Values estimated by a neural network for possibly hypothetical materials:

ML-r2SCAN+U predicts that AgUVO6 (P21/c) has an effective hole mass of 6 m_0.
ML-RPBE predicts that Er3Al2Zn4Co15B4(110) surface (F-43m) has a RPBE adsorption energy of C of 1.1 eV.
ML-r²SCAN gives a neutral O vacancy in Cd3Sb2O6 (P-1) (O-rich) a formation enthalpy of 3.2 eV.
ML-r2SCAN+rVV10 gives a neutral Te vacancy in Li2SiTe3 (Imm2) (Te-rich) a formation enthalpy of 1.3 eV.